Machine-learning estimates, not calculations

ML-predicted HSE06 run on InGaZnO4 in P2/m, Na interstitial beside a V_Ga vacancy, an ordered alloy finished: energy lowering upon pairing, v_Ga(-3) + Na_i(+1) → v_Ga–Na_i(-2) = 2.48 eV
ML-estimated HSE06 run on zinc-blende ZnS in F-43m, complex of scandium at a zinc site and a manganese atom at an interstitial site finished: binding energy of the +1 complex = 0.42 eV
ML-estimated HSE06 run on 2H-MoS2 in P63/mmc, nearest-neighbour pair of an extra O atom between lattice sites and P at a site normally held by S finished: binding energy (positive if they attract) (P_S(-1) + O_i(0) → P_S–O_i(-1)) = 0.25 eV
estimated HSE06 run on wurtzite GaN, Y_Ga-V_Ga pair finished: binding energy evaluated at mid-gap = 0.53 eV
ML-predicted HSE06 run on diamond, extra, interstitial Na atom beside a Ge_C substitution finished: binding energy (positive if they attract) (Ge_C(0) + Na_i(+1) → Ge_C–Na_i(+1)) = -0.12 eV
ML-predicted HSE06 run on quartz (SiO2) in P3221, Sc atom occupying a Si site beside N on the O site finished: defect-pair binding energy for N_O(-1) + Sc_Si(-1) → N_O–Sc_Si(-2) = -1.61 eV
surrogate HSE06 run on bixbyite In2O3 in Ia-3, nearest-neighbor pair of a chromium atom at an interstitial site and tungsten on the indium site finished: defect-pair binding energy for W_In(+3) + Cr_i(0) → W_In–Cr_i(+3) = 0.44 eV
ML-predicted HSE06 run on 4H-SiC in P63mc, 1NN complex of Cl substituting for Si with an extra Co atom between lattice sites finished: complex binding energy for total charge -2 = 2.29 eV
ML-estimated HSE06 run on SiGe, ordered as zinc blende (the real alloy is random), Ga substituting for Ge paired with In at a Si site finished: fixed-charge binding energy for Ga_Ge(-1) + In_Si(-1) → Ga_Ge–In_Si(-2) = -0.5 eV
surrogate HSE06 run on monoclinic HfO2, substitutional Sn on the Hf site paired with the Lu-on-Hf substitution at nearest-neighbour distance finished: binding energy (attraction positive) for Lu_Hf(+1) + Sn_Hf(0) → Lu_Hf–Sn_Hf(+1) = 0.16 eV
estimated HSE06 run on monoclinic ZrO2, fluorine atom occupying an oxygen site beside arsenic in place of one zirconium atom finished: binding energy (positive if they attract) (As_Zr(-3) + F_O(+1) → As_Zr–F_O(-2)) = 0.97 eV
ML-HSE06 run on HfZrO4 in Pc, one Fe atom in place of a host Hf atom directly beside the V_O defect, an ordered alloy finished: binding energy for Fe_Hf(0) + v_O(+2) → Fe_Hf–v_O(+2) = 0.69 eV